Machine-learning estimates, not calculations

## cubic HoTl(110)/TiO₂(110) [P4₂/mnm]
estimated r2SCAN+rVV10 results
remark: this method failed a lab check: work of separation
ideal work of separation: 2.17 J/m^2